Calculated results with some random noise added

approximate r2SCAN predicts that C on O moving with a neighbouring V_O in charge state 0 in α-quartz SiO2 (unpaired electrons: 2) (remark: The r2SCAN search in the smaller supercell gave a path whose top lies 0.2 eV above this path's highest saddle in that same cell) has a long-range migration barrier (in all three dimensions) of 5.11 eV.

approximate HSE06 predicts that the +1 state of diffusing K interstitials in 4H-SiC (remark: r2SCAN's barrier changed by -0.42 eV from the smaller supercell to the larger, so it may not be converged in the cell's size; At the highest saddle the closed shell isn't the lowest electronic state) has a rate-limiting migration barrier (within the (0 0 1) plane) of 1.65 eV.

approximate r2SCAN predicts that Ni_Mg–V_Mg pair [-2] in rock-salt MgO (unpaired electrons: 2) has a migration barrier (in all three dimensions) of 2.11 eV.

approximate r2SCAN gives S on interstitial sites in charge state 0 in bulk hexagonal BN a hopping barrier for long-range diffusion (within the (0 0 1) plane) of 0.12 eV.

approximate r2SCAN gives interstitial H atoms in the -1 charge state in hexagonal La2O3 a migration barrier (within the (0 0 1) plane) of 0.97 eV.